These calculated values have been blurred a little, so none is exact.

In this work, the pair binding energy (energy released on pairing) for neutral pair from neutral constituents for hafnium on the gallium site adjacent to iron on the gallium site in β-gallium oxide at the approximate HSE06 hybrid DFT level is 1.08 eV.
Applied to an interstitial hydrogen atom adjacent to aluminum on the silicon site in alpha-quartz silica (P3221), approximate HSE06 hybrid DFT gives the pair binding energy (energy released on pairing) for neutral pair from neutral constituents as 5.77 eV.
The approximate HSE06 hybrid DFT result for the pair binding energy (energy released on pairing) for neutral pair from neutral constituents of In on Zn's site next to a vacancy of Zn in zinc-blende ZnSe (F-43m) is 2.5 eV.
Evaluating the pair binding energy (energy released on pairing) for neutral pair from neutral constituents for fluorine on the carbon site adjacent to arsenic on the silicon site in 4H-silicon carbide (P63mc) with approximate HSE06 hybrid DFT gives about 2.59 eV.
Estimated pair binding energy (energy released on pairing) for neutral pair from neutral constituents for titanium on the hafnium site adjacent to lanthanum on the hafnium site in monoclinic ordered Hf0.5Zr0.5O2 (Pc, modeled as an ordered alloy) (approximate HSE06 hybrid DFT): about 0.46 eV.
The approximate HSE06 hybrid DFT data give the pair binding energy (energy released on pairing) for neutral pair from neutral constituents for Sb on Si's site next to interstitial C in diamond cubic Si (Fd-3m) as 0.94 eV.
The value we adopt for the approximate HSE06 hybrid DFT pair binding energy (energy released on pairing) for neutral pair from neutral constituents of a gallium vacancy adjacent to beryllium on the gallium site in CuAu-type In0.5Ga0.5As (modeled as an ordered alloy) (remark: Be_Ga–v_Ga(0) can rearrange into a lower defect; the host may rearrange around Be_Ga–v_Ga(0); Be_Ga–v_Ga can rearrange into a lower defect; v_Ga can rearrange into a lower defect) is about -0.05 eV.
System: an interstitial cobalt atom adjacent to boron on a lattice site in c-silicon; functional: approximate HSE06 hybrid DFT; pair binding energy (energy released on pairing) for neutral pair from neutral constituents: about 2.1 eV.
For nitrogen on the oxygen site adjacent to carbon on the oxygen site in polar orthorhombic hafnium oxide (Pca21), the approximate HSE06 hybrid DFT pair binding energy (energy released on pairing) for neutral pair from neutral constituents is about 3.10 eV.
The pair binding energy (energy released on pairing) for neutral pair from neutral constituents for silicon on the gallium site adjacent to calcium on the gallium site in β-gallium oxide (C2/m), according to approximate HSE06 hybrid DFT, is about 3.7 eV.
The pair binding energy (energy released on pairing) for neutral pair from neutral constituents that approximate HSE06 hybrid DFT assigns to Sb on Si's site next to interstitial O in diamond cubic Si (Fd-3m) is about 0.09 eV.
